formula; space group; functional; effective mass (holes) [mₑ]
GdYCuB₈O₁₆; P1̄, triclinic; ML-DFT-r2SCAN; 17.1
Sn2H7C2O4; P3m1; ML-r²SCAN+U; 2.58
Cs₂AgSbI₃Br₃; P1̄, triclinic; ML-r²SCAN+rVV10; 0.66
Na₃UO₄(OH)₂·2H₂O; P2₁/c, monoclinic; ML-DFT-r2SCAN; 10.2
SrSc₄Si₅O₁₇; P2₁/m, monoclinic; ML-DFT-r2SCAN; 7.3
RaGaSnH; P3m1, trigonal; ML-r²SCAN+rVV10; 0.269
AgNb₂O₄(AsO₄); P1̄, triclinic; ML-DFT-r2SCAN; 10.9
Ca₃BiBr₃; Pm3̄m, cubic; ML-r²SCAN+rVV10; 0.43
Rb2NaCeF6; I4/m; ML-r²SCAN+U; 48
TiNb₃NiBi₂O₁₃; P1, triclinic; ML-r²SCAN+U; 16.9
MnNp₃O₉; Pm, monoclinic; ML-DFT-r2SCAN; 5.9
BaMnGe₂Se₄; Cmcm, orthorhombic; ML-r²SCAN+rVV10; 0.54
PbBeNiO4; Imma; ML-r²SCAN+U; 2.00
HgMgS₂; I4̄2d, tetragonal; ML-r²SCAN+rVV10; 1.25
ScSe₃; C2, monoclinic; ML-r²SCAN+rVV10; 0.96
BaMoTeO5F2; P21/c; ML-DFT-r2SCAN; 2.82
Tl₂AgBiI₆; Fm3̄m, cubic; ML-r²SCAN+rVV10; 0.50
Cs₄Cd₃Cl₁₀; I4/mmm, tetragonal; ML-r²SCAN+rVV10; 1.79
Ca9Np2In6H2I3Cl25; P3m1; ML-r²SCAN+rVV10; 15.9
Na3NiHfV3O12; P-1; ML-DFT-r2SCAN; 8.1
La₄Y₆In₂Te₁₅O₃; Cc, monoclinic; ML-r²SCAN+rVV10; 0.74
Se₂H₄O₆P₂Sn₂; P2₁/c, monoclinic; ML-r²SCAN+rVV10; 1.62
BeMg(SO₄)₂; P6̄, hexagonal; ML-r²SCAN+U; 5.1
Mg₁₃O₁₂(O₂); P4/mmm, tetragonal; ML-DFT-r2SCAN; 2.62